{"compound": "Sr7Hf(BO3)6", "space_group": "R-3, no. 148", "system": "N_O", "method": "ML-r²SCAN with HSE06 band edges", "remark": "further charges may be stable", "acceptor ionization energy (−1/0) [eV]": 2.3}
{"compound": "Hf3Y4", "space_group": "P2/m", "system": "(21-1) surface", "method": "an ML model of the study of adsorption in HSE06 (starting from r²SCAN's structures)", "oxygen adsorption energy calculated with the HSE06 hybrid functional [eV]": -3.7}
{"compound": "non-crystalline Fe73Ta10C7Zr10", "method": "ML-DFT-r2SCAN", "remark": "a learned potential made the glass", "dens. [g/cm³]": 8.7}
{"compound": "ZrIrPt", "space_group": "F-43m, no. 216", "method": "ML-DFT-r2SCAN", "shear modulus [GPa]": 70}
{"compound": "amorphous Sb25S33Te25Se17", "method": "ML-r²SCAN with HSE06's shift", "remark": "a learned potential made the glass; this method failed a lab check", "predicted Tauc gap energy ET [eV]": 1.0}
{"compound": "Y11Fe2SiGe2P9", "space_group": "Cmm2, no. 35", "method": "ML-DFT-r2SCAN", "predicted band gap [eV]": 0.0}
{"compound": "AgGe2AuSe4", "space_group": "P-6m2, no. 187", "method": "ML-DFT-r2SCAN", "incompressibility [GPa]": 53}
{"compound": "amorphous Sb35Si22Te43", "method": "ML-r²SCAN+rVV10", "remark": "a learned potential made the glass", "E-modulus [GPa]": 24}
{"compound": "In22Se78 glass", "method": "ML-DFT-r2SCAN", "remark": "a learned potential made the glass", "static dielectric constant ε0": 16}
{"compound": "La3Zr2Ag3N3(101) slab", "space_group": "P2_1/m, no. 11", "method": "ML-RPBE", "DFT (RPBE) adsorption energy for H* [eV]": -0.7}
{"compound": "CsSbClF3(101) slab", "space_group": "I-42m, no. 121", "method": "ML-DFT-r2SCAN", "E_vac − E_VBM [eV]": 6.4}
{"compound": "LaBi2", "space_group": "Pnnm, no. 58", "method": "ML-r²SCAN+rVV10", "predicted band gap [eV]": 0.0}
{"compound": "K0.5Ag0.5NbO3/NaTaO3 on SrTiO3(001)", "method": "an ML model of a dielectric-dependent hybrid+SOC", "remark": "this method failed a lab check", "barrier height for holes going from K0.5Ag0.5NbO3 to NaTaO3 [eV]": 0.8}
{"compound": "MgIn2SnP4", "space_group": "I-42m, no. 121", "system": "V_In", "method": "ML-r²SCAN with HSE06 band edges", "remark": "further charges may be stable", "(0/+1) defect level above the top of the valence band [eV]": 1.3}
{"compound": "Sr5Ga6O14", "space_group": "Cmc2_1, no. 36", "method": "ML-DFT-r2SCAN", "r2SCAN-BTE orientationally averaged lattice thermal conductivity at 300 K in the isotopically pure limit [W/m-K]": 1.8}
{"compound": "76.5CaO-21.4SiO2-2P2O5 glass (mol%)", "method": "ML-r²SCAN with HSE06's shift", "remark": "a learned potential made the glass; this method failed a lab check", "predicted Tauc gap energy ET [eV]": 5.3}